crystal; method; remark; estimated E_g including tail states [eV]
amorphous Si41La37Ir16Mg6 oxide; ML-r2SCAN; a learned potential made the glass; 3.35
Ga-Al-O glass (cation ratio Ga:Al = 61:39); ML-HSE06; a learned potential made the glass; 4.42